Surrogate-model predictions

crystal	functional	remark	work of separation [J m⁻²]
Pm-3m TbHg(100) on Pm-3m ZrRh3(100)	ML-predicted r2SCAN+rVV10	-	4.06
SrMg₂As₂(0001) (P3̄m1)/CeO₂(111) (Fm3̄m)	ML-predicted r2SCAN+rVV10	-	1.03
RuO₂(101) (P4₂/mnm)/NbRu(111) (P4/mmm)	ML-predicted r2SCAN+rVV10	-	4.03
CaCrO₄(110) (I4₁/amd)/Cu₃PSe₄(110) (Pmn2₁)	ML-predicted r2SCAN+rVV10	-	0.43
NdGa₂(0001) (P6/mmm)/GeTe(100) (Fm3̄m)	ML-predicted r2SCAN+rVV10	this method failed a lab check: work of separation	1.9
Bi(011̄2) (R3̄m)/TiO₂(100) (P4₂/mnm)	ML-predicted r2SCAN+rVV10	this method failed a lab check: work of separation	0.3
I-42d CuGaSe2(110) on R-3m SmSI(0001)	ML-predicted r2SCAN+rVV10	-	0.19
P63/mcm Zr5Al3C(10-10) on P63/mmc InGaO3(0001)	ML-predicted r2SCAN+rVV10	this method failed a lab check: work of separation	3.06
LaH₂(111) (Fm3̄m)/4H SiC(0001)B	ML-predicted r2SCAN+rVV10	this method failed a lab check: work of separation	3.09
C(0001) (P6₃/mmc)/HoHg(111) (Pm3̄m)	ML-predicted r2SCAN+rVV10	-	0.96
Ti₂GaC(0001) (P6₃/mmc)/ZrH₂(101) (I4/mmm)	ML-predicted r2SCAN+rVV10	-	3.12
CuS(0001) (P6₃/mmc)/Nb₃Ge(111) (Pm3̄n)	ML-predicted r2SCAN+rVV10	-	4.1
Fddd TiSi2(001) on R-3m GaGeTe(0001)	ML-predicted r2SCAN+rVV10	this method failed a lab check: work of separation	0.56
Cu(100) (Fm3̄m)/Sc₄C₃(110) (I4̄3d)	ML-predicted r2SCAN+rVV10	this method failed a lab check: work of separation	2.29
Fm-3m Na2Se(110) on R-3c AlF3(10-14)	ML-predicted r2SCAN+rVV10	-	0.97
Cmcm Pd3S(001) on R3c BiAlO3(11-20)	ML-predicted r2SCAN+rVV10	this method failed a lab check: work of separation	1.62
TaSi₂(101̄1) (P6₄22)/SnS(100) (Pnma)	ML-predicted r2SCAN+rVV10	this method failed a lab check: work of separation	1.04
NiS(112̄0) (R3m)/Sr₂ZnN₂(001) (I4/mmm)	ML-predicted r2SCAN+rVV10	this method failed a lab check: work of separation	1.12
Pd(111) (Fm3̄m)/Cu(100) (Fm3̄m)	ML-predicted r2SCAN+rVV10	-	3.8
Pm-3n Cr3Si(111) on Fm-3m BaS(100)	ML-predicted r2SCAN+rVV10	this method failed a lab check: work of separation	1.37
Cu₃Al(100) (Pmmn)/Cd(0001) (P6₃/mmc)	ML-predicted r2SCAN+rVV10	-	1.72
Pnnm InS(010) on R-3m TlBiTe2(0001)	ML-predicted r2SCAN+rVV10	-	0.42
YVO₄(110) with a Li(110) overlayer	ML-predicted r2SCAN+rVV10	this method failed a lab check: a work of adhesion's change between two substrates	1.3
MnIr(110) (P4/mmm)/Ni₂Si(100) (Pnma)	ML-predicted r2SCAN+rVV10	-	4.54